Estimates, from a fitted model

compound | ML-estimated nanoindentation hardness [gigapascals]
Ce0.95La0.05Zn3 = 3.10
Ta0.95Re0.05 = 2.56
MoMn2Ge2 = 6.6
Gd4InNi2Ge4 = 4.59
CaBi (space group P6_3/mmc, #194) = 1.21
NbBi3O7 = 3.88
Ba0.9Sr0.1F2 = 1.39
SiC2Mo5 = 11.9
SrEuFeCuO5 = 6.7
Dy2InSi2 = 4.13
Mn11F = 5.8
VWTiN = 10.9
GaAgTe3PdSe12 = 1.45
Zr2B36Pt3 = 29.9
Zr0.8Hf0.2N0.935 = 18.7
Fe3In5O12 = 8.6
CsIn8 = 1.12
Nb3AuSe6 = 3.39
Mg6Sn2Si (space group Immm, #71) = 3.77
Pt1.939Ir0.012Fe1.06Ni0.962Cu0.027 (space group P4/mmm, #123) = 2.98
Cu0.58In0.1152O0.0048Sn0.3 = 4.28
Nb0.9V0.1C = 32.0
Ag3Al = 1.85
Zn0.9Sn0.1 = 2.70
Ca5Si11 = 4.75
SmNbVTiHf = 3.01
SmTiCuS3 = 3.24
Al1.94Fe0.06SiO4F2 = 13.3
Cd21Fe25 = 2.39
Nb0.9Ta0.1O2 = 11.0
Ti5P3 (space group I4/mcm, #140) = 10.5
Ti0.82Ta0.1Co0.27Al0.81 = 7.7